Task: estimate the ML-r2SCAN+rVV10 result for Fd-3m LaRu2(100) on Fm-3m PbF2(110) (remark: this method failed a lab check).
Answer: W_sep 1.67 J/m^2

Q: What does ML-r2SCAN+rVV10 give for Fm-3m HoTe(100) on Fm-3m NbN(100) (remark: this method failed a lab check)?
A: The W_sep is 1.14 J/m^2.

Q: What does ML-r2SCAN+rVV10 give for P-4m2 AlInAs2(100) [zincblende (110)] on Fm-3m Li2O(111) (remark: this method failed a lab check)?
A: The W_sep is 0.40 J/m^2.

Q: What does ML-r2SCAN+rVV10 give for a Ca5P3O12F(10-11) (P6_3/m)/CaGa4O7(100) (C2/c) junction (remark: this method failed a lab check)?
A: The W_sep is 1.49 J/m^2.

Task: estimate the ML-r2SCAN+rVV10 result for a TiAl3(112) (I4/mmm)/CaPtF6(11-20) (R-3) junction, fit 2 (remark: this method failed a lab check).
Answer: W_sep 4.17 J/m^2

Q: What does ML-r2SCAN+rVV10 give for a PtIn2(111) (Fm-3m)/Pt(111) (Fm-3m) junction (remark: this method failed a lab check)?
A: The W_sep is 2.82 J/m^2.

Q: What does ML-r2SCAN+rVV10 give for a La2SiO5(10-1) (P2_1/c)/KHgF3(110) (Pm-3m) junction (remark: this method failed a lab check)?
A: The W_sep is 1.23 J/m^2.

Q: What does ML-r2SCAN+rVV10 give for I4/mcm Ta2B(001) on Pna21 MgGeN2(120) (remark: this method failed a lab check)?
A: The W_sep is 3.63 J/m^2.

Q: What does ML-r2SCAN+rVV10 give for a La(0001) (P6_3/mmc)/GeO2(110) (P4_2/mnm) junction (remark: this method failed a lab check)?
A: The W_sep is 3.39 J/m^2.

Task: estimate the ML-r2SCAN+rVV10 result for an Au(111) (Fm-3m)/SrF2(110) (Fm-3m) junction (remark: this method failed a lab check).
Answer: W_sep 0.45 J/m^2

Task: estimate the ML-r2SCAN+rVV10 result for Fm-3m SrS(100) on P63mc GaN(0001)B, fit 2 (remark: this method failed a lab check).
Answer: W_sep 1.33 J/m^2

Q: What does ML-r2SCAN+rVV10 give for Fm-3m NdS(100) on Fm-3m Co2FeSi(100) (remark: this method failed a lab check)?
A: The W_sep is 2.26 J/m^2.

Task: estimate the ML-r2SCAN+rVV10 result for a BAs(100) (F-43m)/SrO2(001) (I4/mmm) junction (remark: this method failed a lab check).
Answer: W_sep 2.06 J/m^2

Task: estimate the ML-r2SCAN+rVV10 result for a Si3N4(10-10) (P6_3/m)/TiSi2(010) (Fddd) junction, fit 3 (remark: this method failed a lab check).
Answer: W_sep 2.55 J/m^2

Task: estimate the ML-r2SCAN+rVV10 result for Cmce Ga(001) on Pca21 Bi2MoO6(100) (remark: this method failed a lab check).
Answer: W_sep 0.88 J/m^2

Task: estimate the ML-r2SCAN+rVV10 result for an Y2C(0001) (R-3m)/PtAl(110) (P2_13) junction (remark: this method failed a lab check).
Answer: W_sep 3.17 J/m^2

Task: estimate the ML-r2SCAN+rVV10 result for an YInO3(11-20) (P6_3cm)/Cu2SiS3(010) (Cc) junction (remark: this method failed a lab check).
Answer: W_sep 1.33 J/m^2

Q: What does ML-r2SCAN+rVV10 give for Pnma IrSi(011) on I-42m Cu2HgSiTe4(001) (remark: this method failed a lab check)?
A: The W_sep is 1.12 J/m^2.

Q: What does ML-r2SCAN+rVV10 give for P63/mmc Hf(10-10) on I-42d ZnSiAs2(100) (remark: this method failed a lab check)?
A: The W_sep is 2.90 J/m^2.

Task: estimate the ML-r2SCAN+rVV10 result for I4/mmm In(001) on I41/amd YVO4(110) (remark: this method failed a lab check).
Answer: W_sep 0.42 J/m^2

Q: What does ML-r2SCAN+rVV10 give for a Fe(110) (Im-3m)/Ti2N(110) (P4_2/mnm) junction (remark: this method failed a lab check)?
A: The W_sep is 3.99 J/m^2.

Q: What does ML-r2SCAN+rVV10 give for a MgB2(10-11) (P6/mmm)/ZnSnP2(110) (I-42d) junction (remark: this method failed a lab check)?
A: The W_sep is 1.64 J/m^2.

Task: estimate the ML-r2SCAN+rVV10 result for an IrGe(001) (Pnma)/SiC2N4(110) (Pn-3m) junction (remark: this method failed a lab check).
Answer: W_sep 0.62 J/m^2

Task: estimate the ML-r2SCAN+rVV10 result for Fm-3m Cu(100) on P3221 SiO2(10-10) (remark: this method failed a lab check).
Answer: W_sep 2.05 J/m^2

Task: estimate the ML-r2SCAN+rVV10 result for a Cu(111) (Fm-3m)/BaSnO3(100) (Pm-3m) junction, fit 2 (remark: this method failed a lab check).
Answer: W_sep 1.61 J/m^2

Q: What does ML-r2SCAN+rVV10 give for an AlF3(10-11) (R-3c)/Si3Ge(110) (P-4m2) [diamond structure (100)] junction (remark: this method failed a lab check)?
A: The W_sep is 0.84 J/m^2.

Q: What does ML-r2SCAN+rVV10 give for a KAuO2(010) (Pmmm)/CoAl2O4(110) (Fd-3m) junction, fit 2 (remark: this method failed a lab check)?
A: The W_sep is 0.49 J/m^2.

Task: estimate the ML-r2SCAN+rVV10 result for a BiFeO3(11-20) (R3c)/Sb2TeSe2(0001) (R3m) junction, fit 2 (remark: this method failed a lab check).
Answer: W_sep 0.36 J/m^2

Task: estimate the ML-r2SCAN+rVV10 result for Fm-3m PbS(100) on Imma Zn2SnO4(011) [spinel (111)], fit 2 (remark: this method failed a lab check).
Answer: W_sep 0.98 J/m^2

Task: estimate the ML-r2SCAN+rVV10 result for an AgBr(110) (Fm-3m)/Ga2Se3(010) (Cc) junction (remark: this method failed a lab check).
Answer: W_sep 0.75 J/m^2

Task: estimate the ML-r2SCAN+rVV10 result for a Cu2CdSiTe4(001) (I-42m)/RuSb2(110) (Pnnm) junction (remark: this method failed a lab check).
Answer: W_sep 0.73 J/m^2

Task: estimate the ML-r2SCAN+rVV10 result for a ThRh3(110) (Pm-3m)/Cu15Si4(110) (I-43d) junction (remark: this method failed a lab check).
Answer: W_sep 4.14 J/m^2